{"formula": "U4Si", "sg": "P-1", "xc": "ML-DFT (r2SCAN)", "estimated Eg [eV]": 0.00}
{"formula": "C₄H₁₀O₂SeSn", "sg": "Pnma", "xc": "ML-r2SCAN+rVV10", "hole eff. mass [m_e]": 3.4}
{"formula": "Cu₂ZnSnTe₂O₂", "sg": "C2", "case": "oxygen vacancy", "xc": "ML-r2SCAN with HSE06 band edges", "remark": "further charges may be stable", "E(0/-) - E_VBM [eV]": 0.38}
{"formula": "Sn₃Sb₂TeN₃", "sg": "P3̄m1", "xc": "ML-DFT (r2SCAN)", "bulk modulus B [GPa]": 31.8}
{"formula": "a-AlSiON (21.4 at.% Al, 17.5 at.% Si, 48.8 at.% O and 12.2 at.% N)", "xc": "ML-DFT (r2SCAN)", "remark": "a learned potential made the glass", "static k value": 7.24}
{"formula": "Mo₂WSe₆", "sg": "P1", "xc": "ML-DFT (r2SCAN)", "ion-clamped dielectric constant (r²SCAN)": 12.0}
{"formula": "β-(Al₀.₃₇₅Ga₀.₆₂₅)₂O₃–β-AlIn₀.₅Ga₀.₅O₃ heterointerface on β-In₀.₂₅Ga₁.₇₅O₃(010)", "xc": "an ML model of a dielectric-dependent hybrid + SOC", "remark": "this method failed a lab check", "valence band discontinuity ΔEv (positive if higher in β-Al₀.₇₅Ga₁.₂₅O₃) [eV]": 0.11}
{"formula": "Y₃ZrPd₁₂ (110) surface", "sg": "Im3̄m", "xc": "ML-DFT (r2SCAN)", "WF [eV]": 4.01}
{"formula": "MgWSnO₆", "sg": "P3̄1c", "case": "at T = 300 K", "xc": "ML-DFT (r2SCAN)", "kL (no isotope scattering) [W m⁻¹ K⁻¹]": 6.2}
{"formula": "film of γ-AgI(100) on zinc-blende beryllium telluride (110)", "xc": "ML-r2SCAN+rVV10", "remark": "this method failed a lab check", "W_sep [J m-2]": 0.27}
{"formula": "TlLi₂Ca₂Ti₅O₁₆", "sg": "P4/mmm", "xc": "ML-hybrid DFT (HSE06)", "estimated Eg [eV]": 0.00}
{"formula": "cubic osmium monosilicide (110)/cubic lanthanum oxide (110) heterojunction", "xc": "ML-r2SCAN+rVV10 with HSE06 band edges", "valence band discontinuity ΔEv (positive if higher in OsSi) [eV]": 3.16}
{"formula": "P63mc CdS(11-20) on R-3 Y6WO12(10-11), fit 2", "xc": "ML-r2SCAN+rVV10 with HSE06 band edges", "valence band discontinuity ΔEv (positive if higher in CdS) [eV]": 1.18}
{"formula": "amorphous silicon aluminum yttrium oxide (Si₀.₅₄Al₀.₂₉Y₀.₁₇O₁.₇₇)", "xc": "ML-DFT (r2SCAN)", "remark": "a learned potential made the glass", "estimated bandgap with tail states [eV]": 4.64}
{"formula": "LuZnAsO", "sg": "P4/nmm", "case": "neutral O vacancy, O-rich", "xc": "ML-DFT (r2SCAN)", "energy of formation [eV]": 6.69}
{"formula": "BaSc₂S₄", "sg": "I4₁/a", "case": "sulfur vacancy", "xc": "ML-r2SCAN with HSE06 band edges", "remark": "further charges may be stable", "E(0/-) - E_VBM [eV]": 2.85}
{"formula": "LaNbO₄", "sg": "C2/c", "xc": "ML-DFT (r2SCAN)", "bulk modulus B [GPa]": 122}
{"formula": "amorphous lanthanum hafnium titanium oxide (La₀.₄₇Hf₀.₂₉Ti₀.₂₄O₁.₇₆₅)", "xc": "ML-r2SCAN with HSE06's shift", "remark": "a learned potential made the glass; this method failed a lab check", "estimated Tauc gap [eV]": 4.64}
{"formula": "BeSiAsP", "sg": "I2₁2₁2₁", "case": "aluminum at the beryllium position", "xc": "ML-hybrid DFT (HSE06)", "remark": "further charges may be stable", "E(+/0) - E_VBM [eV]": 1.49}
{"formula": "Nb₈Co (213̄1) surface", "sg": "R3̄", "xc": "ML-DFT (r2SCAN)", "specific surface energy [J m-2]": 2.47}
{"formula": "largely disordered BaZr on amorphous HfO2", "xc": "ML-DFT (r2SCAN)", "remark": "a learned potential made the glass; this method failed a lab check", "eWF [eV]": 3.28}
{"formula": "CuAl₃P₂Se₂", "sg": "P4̄m2", "xc": "ML-DFT (r2SCAN)", "average linear thermal expansion coefficient at 300 K [×10⁻⁶ K⁻¹]": 5.9}
{"formula": "Y₃Ni₆Cr₅", "sg": "Immm", "case": "neutral nickel vacancy, μ_Ni at the Ni-rich limit", "xc": "ML-DFT (r2SCAN)", "energy of formation [eV]": 1.48}
{"formula": "In0.75Ga0.25As0.4375P0.5625/Cd0.5625Mg0.4375S0.0625Se0.9375 on GaAs(001)", "xc": "ML-HSE06 + SOC", "remark": "this method failed a lab check", "valence band discontinuity ΔEv (positive if higher in In₀.₇₅Ga₀.₂₅As₀.₄₃₇₅P₀.₅₆₂₅) [eV]": 0.98}
{"formula": "NiAu (113) surface", "sg": "P4/mmm", "xc": "ML-DFT (r2SCAN)", "OOH adsorption energy (r2SCAN) [eV]": 3.56}
{"formula": "Na₃NiMn₃O₈", "sg": "R3̄m", "xc": "ML-hybrid DFT (HSE06)", "estimated Eg [eV]": 1.82}
{"formula": "HfBr2", "sg": "Cmcm", "xc": "ML-r2SCAN+U+rVV10", "G-modulus [GPa]": 19.8}
{"formula": "Sr₆ScCo", "sg": "P3̄1c", "xc": "ML-DFT (r2SCAN)", "bare plasma frequency ωpl [eV]": 1.45}
{"formula": "TiN(001) on MoO2(100) (tugarinovite structure)", "xc": "ML-r2SCAN+rVV10", "remark": "this method failed a lab check", "W_sep [J m-2]": 1.55}
{"formula": "Na₅RuO₄", "sg": "R3̄", "xc": "ML-DFT (r2SCAN)", "G-modulus [GPa]": 28.1}
{"formula": "tetragonal germanium dioxide (100)/tetragonal barium orthostannate (001) heterojunction, lattice match 2", "xc": "ML-r2SCAN+rVV10 with HSE06 band edges", "valence band discontinuity ΔEv (positive if higher in GeO₂) [eV]": -3.07}
{"formula": "LaYO4", "sg": "P21/c", "xc": "ML-r2SCAN+rVV10", "G-modulus [GPa]": 56}